# Machine-learning estimates for known or invented materials

V2OF5 (P1) by ML-r²SCAN+U and HSE06 => static dielectric constant κ 7.2
RbErS2(0001) with a tetragonal YSi2(001) overlayer by ML-r²SCAN+rVV10 with HSE06 band edges (remark: this method failed a lab check; 4f levels left out) => φBn 2.96 eV
NiTe2–single-layer MoS2 interface by ML-r²SCAN+rVV10 => energy per unit area to separate the interface into unrelaxed slabs 0.30 J/m²
SrSnO3/KTaO3, strained to SrHfO3 (001) by an ML model of a dielectric-dependent hybrid + SOC (remark: this method failed a lab check) => conduction band discontinuity ΔEc (positive if higher in KTaO3) 0.03 eV
Ba2SmSi2 (Ibam) by ML-r²SCAN+rVV10 => shear modulus of elasticity 15.3 GPa
orthorhombic Pd6MoZn3V7Nb (Pnma) by ML-r2SCAN => bulk elastic modulus 160 GPa
a-SiTiOx (Si:Ti = 89:11) by ML-HSE06 (remark: a learned potential made the glass) => predicted band gap including tail states 5.42 eV
AgInS2(101)/WSe2(0001) stack by ML-r²SCAN+rVV10 (remark: this method failed a lab check) => W_sep 0.26 J/m²
InGaAs (37.5% In)/Hg0.625Cd0.375S0.875Te0.125, strained to InP (001) by ML-HSE06 + SOC (remark: this method failed a lab check) => conduction band discontinuity ΔEc (positive if higher in Hg0.625Cd0.375S0.875Te0.125) -0.48 eV
monoclinic Sr9Cu2Mg4O14 (strontium copper magnesium oxide) (C2/m), (20-1) surface plane, from the bulk band edges by ML-HSE06 => ionization potential (IP) 4.51 eV
trigonal Cd2Mg2CaSr2S2O5 (P3m1) by ML-r2SCAN => electron effective mass 0.34 m0
MoN/AlGaN2(000-1) Schottky contact by ML-r²SCAN with HSE06 band edges (remark: this method failed a lab check) => φBn 2.50 eV